Predictions of a model fitted to DFT for possibly hypothetical materials (not first-principles results):

When Ru (112̄0)/ML PtSe₂ is calculated with ML-r²SCAN+rVV10 with HSE06 band edges (remark: this method failed a lab check), the electron barrier height is 1.53 eV.
We ran ML-r²SCAN+rVV10 with HSE06 band edges on monolayer PtSe2 on Al(110) (remark: this method failed a lab check) and found that its electron barrier height is 0.86 eV.
When monolayer SnS on Cr(110) is calculated with ML-r²SCAN+rVV10 with HSE06 band edges (remark: this method failed a lab check), the electron barrier height is 0.96 eV.
When Pd (111)/ML WSSe (S side down) is calculated with ML-r²SCAN+rVV10 with HSE06 band edges (remark: this method failed a lab check), the electron barrier height is 0.90 eV.
We ran ML-r²SCAN+rVV10 with HSE06 band edges on PtTe/ML PtS₂ (remark: this method failed a lab check) and found that its electron barrier height is 0.83 eV.
We ran ML-r²SCAN+rVV10 with HSE06 band edges on ZrSiS/ML SnSe (remark: this method failed a lab check) and found that its electron barrier height is 1.33 eV.
When monolayer WSe2 on CoSi2(111) is calculated with ML-r²SCAN+rVV10 with HSE06 band edges (remark: this method failed a lab check), the electron barrier height is 1.49 eV.
We ran ML-r²SCAN+rVV10 with HSE06 band edges on Ta (100)/ML ZrS₂ (remark: this method failed a lab check) and found that its electron barrier height is 0.66 eV.
When Ir (110)/ML ZrNCl is calculated with ML-r²SCAN+rVV10 with HSE06 band edges (remark: this method failed a lab check), the electron barrier height is 0.12 eV.
When W (100)/ML BiOI is calculated with ML-r²SCAN+rVV10 with HSE06 band edges (remark: this method failed a lab check), the electron barrier height is -0.70 eV.
When Ni (111)/ML InSe is calculated with ML-r²SCAN+rVV10 with HSE06 band edges (remark: this method failed a lab check), the electron barrier height is 0.35 eV.
When Ti₃C₂Cl₂/ML InSe is calculated with ML-r²SCAN+rVV10 with HSE06 band edges (remark: this method failed a lab check), the electron barrier height is 0.56 eV.
We ran ML-r²SCAN+rVV10 with HSE06 band edges on PtTe/ML Sb₂Te₃ (remark: this method failed a lab check) and found that its electron barrier height is 0.24 eV.
We ran ML-r²SCAN+rVV10 with HSE06 band edges on TaC (100)/ML HfS₂ (remark: this method failed a lab check) and found that its electron barrier height is 0.25 eV.
We ran ML-r²SCAN+rVV10 with HSE06 band edges on TaN (110)/ML MoSe₂ (remark: this method failed a lab check) and found that its electron barrier height is 0.57 eV.
When Zn (0001)/ML WSe₂ is calculated with ML-r²SCAN+rVV10 with HSE06 band edges (remark: this method failed a lab check), the electron barrier height is 0.72 eV.
When monolayer GeS on Ru(0001) is calculated with ML-r²SCAN+rVV10 with HSE06 band edges (remark: this method failed a lab check), the electron barrier height is 0.87 eV.
When Sn (100)/ML GaSe is calculated with ML-r²SCAN+rVV10 with HSE06 band edges (remark: this method failed a lab check), the electron barrier height is 0.86 eV.
We ran ML-r²SCAN+rVV10 with HSE06 band edges on IrO₂ (110)/ML WSe₂ (remark: this method failed a lab check) and found that its electron barrier height is 1.75 eV.
When Cu₃Au (111)/ML arsenene is calculated with ML-r²SCAN+rVV10 with HSE06 band edges (remark: this method failed a lab check), the electron barrier height is 0.66 eV.
When Mo (110)/ML BiOCl is calculated with ML-r²SCAN+rVV10 with HSE06 band edges (remark: this method failed a lab check), the electron barrier height is -0.43 eV.
When Mo (111)/ML Sb₂Te₃ is calculated with ML-r²SCAN+rVV10 with HSE06 band edges (remark: this method failed a lab check), the electron barrier height is -0.26 eV.
We ran ML-r²SCAN+rVV10 with HSE06 band edges on Sn (100)/ML α-In₂Se₃ (octahedral In down) (remark: this method failed a lab check) and found that its electron barrier height is -0.46 eV.
When TaC (100)/ML WS₂ is calculated with ML-r²SCAN+rVV10 with HSE06 band edges (remark: this method failed a lab check), the electron barrier height is 0.22 eV.